- Y<sub>6</sub>C<sub>3</sub>N<sub>2</sub> (C2/m), (001) surface plane: an ML model of the study of adsorption in HSE06+D4 (starting from r2SCAN's structures) E<sub>ads</sub>(O) from HSE06+D4 -2.24 eV
- TaRh<sub>2</sub> (I4/mmm), (105) surface plane: ML-RPBE *CO adsorption energy ΔE from RPBE -1.66 eV
- YMo21Os3Se50 (R3), (0001) surface: ML-RPBE *CO adsorption energy ΔE from RPBE -0.77 eV
- Y<sub>3</sub>Bi<sub>2</sub>As (P-3m1), (10-12) surface plane: an ML model of the study of adsorption in HSE06 (starting from r2SCAN's structures) HSE06-calculated hydrogen adsorption energy ΔE_H 0.51 eV
- AsSn (P6<sub>3</sub>/mmc), (11-22) surface plane: an ML model of the study of adsorption in HSE06+D4 (starting from r2SCAN's structures) E<sub>ads</sub>(O) from HSE06+D4 0.81 eV
- Pd3Cu (R-3m), (01-15) surface: ML-r²SCAN energy of oxygen adsorption with the regularized-restored SCAN (r²SCAN) functional 0.93 eV
- InGaO (P6<sub>3</sub>/mmc), (21-30) surface plane: an ML model of the study of adsorption in HSE06+D4 (starting from r2SCAN's structures) E<sub>ads</sub>(O) from HSE06+D4 0.46 eV
- Zr<sub>4</sub>P<sub>3</sub>Te (P-6m2), (10-11) surface plane: an ML model of the study of adsorption in HSE06 (starting from r2SCAN's structures) HSE06-calculated hydrogen adsorption energy ΔE_H -1.01 eV
- ordered Cd<sub>0.5</sub>Mg<sub>0.5</sub>Se (I-42d), (102) surface plane: ML-RPBE *NH<sub>2</sub> adsorption energy ΔE from RPBE 1.08 eV
- Si3Ni (Pm-3m), (111) surface: ML-RPBE *OH adsorption energy ΔE from RPBE -0.64 eV
- SrRuAl<sub>3</sub> (Pm-3m), (100) surface plane: ML-RPBE E<sub>ads</sub>(O) from RPBE -1.92 eV
- TbGaNi<sub>3</sub>Ge (P-3m1), (0001) surface plane: ML-r²SCAN energy of hydrogen adsorption with the regularized-restored SCAN (r²SCAN) functional -0.78 eV
- Ta<sub>3</sub>NbAs<sub>4</sub>C<sub>2</sub> (Pbam), (100) surface plane: an ML model of the study of adsorption in HSE06 (starting from r2SCAN+rVV10's structures) HSE06-calculated sulfur adsorption energy ΔE_S -0.20 eV
- LaIr5 (P6/mmm), (20-21) surface: ML-RPBE E<sub>ads</sub>(C) from RPBE 1.10 eV
- Ag<sub>2</sub>CdSnO<sub>2</sub>S<sub>2</sub> (P2<sub>1</sub>), (100) surface plane: an ML model of the study of adsorption in HSE06+D4 (starting from r2SCAN+rVV10's structures) E<sub>ads</sub>(S) from HSE06+D4 0.74 eV
- Sr<sub>3</sub>In<sub>9</sub>GaSn (P4mm), (110) surface plane: ML-RPBE E<sub>ads</sub>(Cl) from RPBE -1.60 eV
- Th3P4-type La<sub>3</sub>Se<sub>4</sub>, (211) surface plane: ML-RPBE E<sub>ads</sub>(N) from RPBE -1.88 eV
- In<sub>7</sub>Cu<sub>9</sub>Pd<sub>9</sub>Pt<sub>6</sub> (Cm), (10-1) surface plane: an ML model of the study of adsorption in HSE06 (starting from r2SCAN's structures) ΔE<sub>ads</sub>(H<sub>2</sub>O) at the HSE06 level -0.42 eV
- FrLaCdTe<sub>3</sub> (Cmcm), (010) surface plane: ML-r²SCAN H<sub>2</sub>O adsorption energy (r2SCAN) -0.56 eV
- lithium metavanadate (LiVO<sub>3</sub>) (Pca2<sub>1</sub>), (010) surface plane: ML-RPBE E<sub>ads</sub>(H) from RPBE -0.40 eV
- Li<sub>21</sub>Ni<sub>2</sub>B<sub>6</sub> (Fm-3m), (110) surface plane: ML-BEEF-vdW, on RPBE's structures E<sub>ads</sub>(H) from BEEF-vdW -0.65 eV
- Ti<sub>4</sub>CCu<sub>3</sub> (R-3m), (01-18) surface plane: ML-r²SCAN energy of oxygen adsorption with the regularized-restored SCAN (r²SCAN) functional -3.23 eV
- Y<sub>2</sub>Pd<sub>2</sub>Cu<sub>15</sub> (R-3m), (02-27) surface plane: ML-RPBE E<sub>ads</sub>(H) from RPBE -0.39 eV
- SrMg<sub>2</sub>Au<sub>2</sub> (I4/mmm), (103) surface plane: ML-RPBE E<sub>ads</sub>(H) from RPBE -0.09 eV